Nb2GaC (10-10) [P63/mmc] on top of AlSb (110) [F-43m]
functional: ML-r²SCAN+rVV10 with HSE06 band edges
remark: this method failed a lab check
E_c − E_F at the interface: 0.94 eV